Machine-learning estimates, not calculations

surrogate HSE06 predicts that the nearest-neighbour configuration of Li at a site normally held by B and an extra Fe atom between lattice sites in h-BN (remark: shallow levels aren't counted) has a E(+1/0) − E_VBM of 1.76 eV. ML-estimated HSE06 predicts that Sr on In's site next to a vacancy of P in zinc-blende InP has a binding energy of the 0 complex of 1.06 eV. ML-HSE06 predicts that a vacant O site beside an O vacancy in rock-salt MgO (remark: shallow levels aren't counted) has a transition level above valence band (+4/+3) of 1.9 eV. ML-predicted r2SCAN gives diffusing Lu interstitials with charge +3 in zinc-blende GaAs an activation energy for migration of 1.55 eV. surrogate r2SCAN predicts that Cl substituting O and migrating via a O vacancy with charge +1 in rutile TiO2 has a diffusion barrier of 2.5 eV. ML-predicted HSE06 predicts that a complex of Ca at a Hf site and a Nb_Hf substitution in polar orthorhombic HfO2 has a binding energy evaluated at the host's own trapped hole's level of 0.34 eV. ML-HSE06 predicts that substitutional Ta on the Ga site immediately neighbouring one Hf atom in place of a host Ga atom in InGaZnO4 (P2/m) (an ordered alloy) has a binding energy (positive if they attract) (between neutral defects) of -0.39 eV. ML-HSE06 gives Ga substituting for Al immediately neighbouring N occupying one O site in α-Al2O3 a binding energy, neutral complex from neutral partners of 0.15 eV.